Estimates for ideal, clean interfaces

surrogate r2SCAN+rVV10 predicts that the hexagonal pentatitanium trisilicide (10-10)/hexagonal aluminum nitride (10-10) interface (remark: this method failed a lab check: work of separation) has a work of separation of 2.74 J/m².
surrogate r2SCAN+rVV10 gives the cubic scandium monosulfide (100)/trigonal Ti6O (0001) interface a work of separation of 2.36 J/m².